Machine-learning estimates, not calculations

compound	functional	remark	work of separation [J/m²]
cubic HoTl(110)/hexagonal GaN(11-20) interface	ML-r2SCAN+rVV10	this method failed a lab check: work of separation	1.9
body-centered tetragonal In(110)/trigonal SiO2(10-11) interface	ML-r2SCAN+rVV10	this method failed a lab check: work of separation	1.47